# Output of a DFT surrogate for possibly hypothetical materials

| crystal | method | remark | ideal work of separation [J m⁻²] |
|---|---|---|---|
| Ca2Ge(001)/PtP2(100) interface | ML-r2SCAN+rVV10 | this method failed a lab check | 1.94 |